Rough figures, taken from calculations and perturbed at random

| Compound | Case | Method | Distance of the +1/-1 level below the conduction band [eV] |
|---|---|---|---|
| α-Al2O3 | interstitial H next to interstitial O | approximate HSE06 | 4.7 |